A fitted model's guesses for real and hypothetical materials

compound, space group, functional, remark, highest-frequency Γ mode without LO–TO splitting [cm⁻¹]
Sm₂BeO₄, "Pna2₁, orthorhombic", ML-DFT-r2SCAN, without LO-TO splitting, 889
Mg3MoO6, R-3, ML-DFT-r2SCAN, without LO-TO splitting, 830